Surrogate-model predictions

compound  theory  remark  interface separation energy [J/m^2]
Cu2CdGeTe4(001) (I-42m) with a Ti2C(100) (Fd-3m) overlayer  ML-r2SCAN+rVV10  this method failed a lab check: work of separation  2.14
Im-3m Li(111) on Fm-3m Th(100)  ML-r2SCAN+rVV10  -  1.23
LuNbO4(110) (C2/c) with a Nb(110) (Im-3m) overlayer  ML-r2SCAN+rVV10  this method failed a lab check: work of separation  1.58
GdAlO3(110) (Pnma) with a NbAs2(001) (C2/m) overlayer  ML-r2SCAN+rVV10  this method failed a lab check: work of separation  1.68